At the ML-r2SCAN+U level, MnV2O6 (manganese metavanadate) (space group P-1) shows a d ln M/d ln V of 0.0.
According to ML-r2SCAN+U, FeCu2RuO8 (space group Cmmm) has a d ln M/d ln V of 0.6.
According to ML-r2SCAN+rVV10, SrAgVTe3 (space group P21/m) has a d ln M/d ln V of 0.3.
According to ML-r²SCAN, AgMnTiS4 (space group Cc) has a d ln M/d ln V of 0.4.
According to ML-r²SCAN, BaAg8H3RuF17 (space group I4/mmm) has a d ln M/d ln V of 0.0.
At the ML-r²SCAN level, Mo8Co (space group I4/mmm) shows a d ln M/d ln V of 2.2.
At the ML-r²SCAN level, Sc4CoRh2Ga (space group R-3m) shows a d ln M/d ln V of 1.7.
According to ML-r²SCAN, Eu2MgIrS6 (space group R-3m) has a d ln M/d ln V of 0.2.